Surrogate-model predictions

PtCoO2 (01-12) deposited on HfTe2 (0001) | surrogate r2SCAN+rVV10 | work of separation 0.61 J m-2
Ag3Sn (100) deposited on Mg (10-10) | surrogate r2SCAN+rVV10 | work of separation 1.76 J m-2